PdZn contact to CdZnTe<sub>2</sub> (110) by ML-r2SCAN with HSE06 band edges (remark: this method failed a lab check) → n-type Schottky barrier height 0.57 eV
vanadium nitride contact to 3C-SiC (100) by ML-r2SCAN with HSE06 band edges (remark: this method failed a lab check) → n-type Schottky barrier height 0.49 eV
ZrGa2 on CdS(0001) by ML-r2SCAN with HSE06 band edges (remark: this method failed a lab check) → n-type Schottky barrier height -0.29 eV
nickel disilicide contact to AlGaSb<sub>2</sub> (110) by ML-r2SCAN with HSE06 band edges (remark: this method failed a lab check) → n-type Schottky barrier height 0.44 eV
AuPb<sub>2</sub> contact to In<sub>2</sub>AsP (001) by ML-r2SCAN with HSE06 band edges (remark: this method failed a lab check) → n-type Schottky barrier height 0.09 eV
tantalum disilicide contact to N-terminated diamond (100) by ML-r2SCAN with HSE06 band edges (remark: this method failed a lab check) → n-type Schottky barrier height 3.08 eV
LaZn<sub>5</sub> contact to AlGaAs<sub>2</sub> (001) by ML-r2SCAN with HSE06 band edges (remark: this method failed a lab check) → n-type Schottky barrier height 0.63 eV
Sc<sub>5</sub>Sn<sub>3</sub> contact to silicon (111), with interfacial Sc by ML-r2SCAN with HSE06 band edges (remark: this method failed a lab check) → n-type Schottky barrier height 0.18 eV
Zr<sub>2</sub>Ag contact to boron arsenide (001) by ML-r2SCAN with HSE06 band edges (remark: this method failed a lab check) → n-type Schottky barrier height 1.01 eV
scandium dihydride contact to gallium arsenide (100) by ML-r2SCAN with HSE06 band edges (remark: this method failed a lab check) → n-type Schottky barrier height 0.41 eV
NiB on GaSb(110) by ML-r2SCAN with HSE06 band edges (remark: this method failed a lab check) → n-type Schottky barrier height 0.28 eV
HfNi<sub>2</sub>Si<sub>2</sub> contact to diamond (111) by ML-r2SCAN with HSE06 band edges (remark: this method failed a lab check) → n-type Schottky barrier height 4.30 eV
Pt<sub>3</sub>Te<sub>4</sub> contact to 3C-SiC (100) by ML-r2SCAN with HSE06 band edges (remark: this method failed a lab check) → n-type Schottky barrier height 0.54 eV
VPt contact to zinc selenide (001) by ML-r2SCAN with HSE06 band edges (remark: this method failed a lab check) → n-type Schottky barrier height 1.30 eV
VH2 on Ga2AsP(001) by ML-r2SCAN with HSE06 band edges (remark: this method failed a lab check) → n-type Schottky barrier height 0.93 eV
HfMo<sub>2</sub> contact to SiGe (100) by ML-r2SCAN with HSE06 band edges (remark: this method failed a lab check) → n-type Schottky barrier height 0.48 eV
RhPb contact to H-terminated diamond (110) by ML-r2SCAN with HSE06 band edges (remark: this method failed a lab check) → n-type Schottky barrier height 4.91 eV
ScPd contact to H-terminated diamond (100) by ML-r2SCAN with HSE06 band edges (remark: this method failed a lab check) → n-type Schottky barrier height 4.37 eV
ZrPd3 on β-Ga2O3(100) by ML-r2SCAN with HSE06 band edges (remark: this method failed a lab check) → n-type Schottky barrier height 0.45 eV
YPd3 on β-Ga2O3(010) by ML-r2SCAN with HSE06 band edges (remark: this method failed a lab check) → n-type Schottky barrier height 0.33 eV
HfNi<sub>2</sub>Si<sub>2</sub> contact to germanium (100) by ML-r2SCAN with HSE06 band edges (remark: this method failed a lab check) → n-type Schottky barrier height 0.61 eV
ruthenium contact to N-terminated diamond (100) by ML-r2SCAN with HSE06 band edges (remark: this method failed a lab check) → n-type Schottky barrier height 3.16 eV
Sc<sub>2</sub>Pt contact to aluminum phosphide (001) by ML-r2SCAN with HSE06 band edges (remark: this method failed a lab check) → n-type Schottky barrier height 0.31 eV
NbGa3 on ZnTe(110) by ML-r2SCAN with HSE06 band edges (remark: this method failed a lab check) → n-type Schottky barrier height 1.14 eV
LaRh<sub>3</sub> contact to 6H-SiC (000-1) by ML-r2SCAN with HSE06 band edges (remark: this method failed a lab check) → n-type Schottky barrier height 1.11 eV
PtGa<sub>2</sub> contact to zinc oxide (0001) by ML-r2SCAN with HSE06 band edges (remark: this method failed a lab check) → n-type Schottky barrier height -0.07 eV
TaIr<sub>3</sub> contact to CdZnTe<sub>2</sub> (001) by ML-r2SCAN with HSE06 band edges (remark: this method failed a lab check) → n-type Schottky barrier height 0.96 eV
titanium disilicide contact to zinc oxide (10-10) by ML-r2SCAN with HSE06 band edges (remark: this method failed a lab check) → n-type Schottky barrier height -0.22 eV
dimolybdenum nitride contact to zinc telluride (001) by ML-r2SCAN with HSE06 band edges (remark: this method failed a lab check) → n-type Schottky barrier height 1.40 eV
MoRh3 on AlN(0001) by ML-r2SCAN with HSE06 band edges (remark: this method failed a lab check) → n-type Schottky barrier height 3.29 eV
ErAu contact to gallium arsenide (100) by ML-r2SCAN with HSE06 band edges (remark: this method failed a lab check; 4f levels left out) → n-type Schottky barrier height 0.25 eV
europium contact to diamond (110) by ML-r2SCAN with HSE06 band edges (remark: this method failed a lab check) → n-type Schottky barrier height 3.92 eV